Machine-learning estimates, not calculations

{"formula": "CaPtO3 (010) [Cmcm] with a HoHg (110) [Pm-3m] overlayer", "xc": "ML-estimated r2SCAN+rVV10", "remark": "this method failed a lab check: work of separation", "work of separation [J m-2]": 4.6}
{"formula": "TiPtGe (110) [F-43m] with a Mn5Ge3 (10-10) [P63/mcm] overlayer", "xc": "ML-estimated r2SCAN+rVV10", "remark": "this method failed a lab check: work of separation", "work of separation [J m-2]": 2.9}
{"formula": "CaO (110) with a Pt3Sn (111) overlayer", "xc": "ML-estimated r2SCAN+rVV10", "remark": "this method failed a lab check: a work of adhesion's change between two substrates", "work of separation [J m-2]": 1.9}
{"formula": "Ba5Ta4O15 (0001) [P-3m1] with a SrCaGe (100) [Pnma] overlayer", "xc": "ML-estimated r2SCAN+rVV10", "work of separation [J m-2]": 1.1}
{"formula": "Pm-3m LaMg(110) on R-3c Ni3C(10-14)", "xc": "ML-estimated r2SCAN+rVV10", "work of separation [J m-2]": 3.4}
{"formula": "Zr2Ni (101) [I4/mcm] with a Pt2Si (112) [I4/mmm] overlayer", "xc": "ML-estimated r2SCAN+rVV10", "work of separation [J m-2]": 4}
{"formula": "Pd2Si (10−11) with a Cd (0001) overlayer", "xc": "ML-estimated r2SCAN+rVV10", "remark": "this method has passed no lab check, and failed one on pairs that react", "work of separation [J m-2]": 1.9}
{"formula": "SrAg5 (0001) [P6/mmm] with a Ta4AlC3 (0001) [P63/mmc] overlayer", "xc": "ML-estimated r2SCAN+rVV10", "work of separation [J m-2]": 2.9}
{"formula": "Ti2O (0001) [P-3m1] with a LaNi2 (100) [Fd-3m] overlayer", "xc": "ML-estimated r2SCAN+rVV10", "work of separation [J m-2]": 3.7}
{"formula": "Pm-3m TiTc(110) on I4/mmm NbGa3(112)", "xc": "ML-estimated r2SCAN+rVV10", "work of separation [J m-2]": 4.2}
{"formula": "Fm-3m HoS(100) on P-6m2 MoP(0001)", "xc": "ML-estimated r2SCAN+rVV10", "work of separation [J m-2]": 2.6}
{"formula": "Ag5SbS4 (010) [Cmc21] with a NaF (100) [Fm-3m] overlayer", "xc": "ML-estimated r2SCAN+rVV10", "work of separation [J m-2]": 0.2}
{"formula": "ZrPtGe (100) [Pnma] with a TbMg (100) [Pm-3m] overlayer", "xc": "ML-estimated r2SCAN+rVV10", "work of separation [J m-2]": 3.3}
{"formula": "Fddd BaAu2P4(011) on P21/m PbTi3O7(001)", "xc": "ML-estimated r2SCAN+rVV10", "work of separation [J m-2]": 1}
{"formula": "MnAl (001) [P4/mmm] with a Ti3Al (0001) [P63/mmc] overlayer", "xc": "ML-estimated r2SCAN+rVV10", "work of separation [J m-2]": 4}
{"formula": "WO3 (001) with a Tl (0001) overlayer", "xc": "ML-estimated r2SCAN+rVV10", "remark": "this method failed a lab check: a work of adhesion's change between two substrates", "work of separation [J m-2]": 0.7}
{"formula": "LiF (110) with a CuAu (101) overlayer", "xc": "ML-estimated r2SCAN+rVV10", "remark": "this method failed a lab check: a work of adhesion's change between two substrates", "work of separation [J m-2]": 0.5}
{"formula": "LuN (100) [Fm-3m] with a Si (111) [Fd-3m] overlayer", "xc": "ML-estimated r2SCAN+rVV10", "work of separation [J m-2]": 1.8}
{"formula": "RbLuS2 (0001) [R-3m] with a RuB2 (100) [Pmmn] overlayer", "xc": "ML-estimated r2SCAN+rVV10", "remark": "this method failed a lab check: work of separation", "work of separation [J m-2]": 0.4}
{"formula": "NdAlO3 (11-20) [R-3c] with a CsAu (110) [Pm-3m] overlayer", "xc": "ML-estimated r2SCAN+rVV10", "work of separation [J m-2]": 0.6}
{"formula": "CsS (010) [Immm] with a PdCoO2 (0001) [R-3m] overlayer", "xc": "ML-estimated r2SCAN+rVV10", "remark": "this method failed a lab check: work of separation", "work of separation [J m-2]": 1.5}
{"formula": "K2O (110) [Fm-3m] with an AlSb (110) [F-43m] overlayer", "xc": "ML-estimated r2SCAN+rVV10", "work of separation [J m-2]": 1.7}
{"formula": "CaBr2 (100) [Pnnm] with a Ta2Ni (110) [I4/mcm] overlayer", "xc": "ML-estimated r2SCAN+rVV10", "remark": "this method failed a lab check: work of separation", "work of separation [J m-2]": 1.2}
{"formula": "I4/mcm Ta2Si(112) on Pnma IrSi(101)", "xc": "ML-estimated r2SCAN+rVV10", "work of separation [J m-2]": 4.1}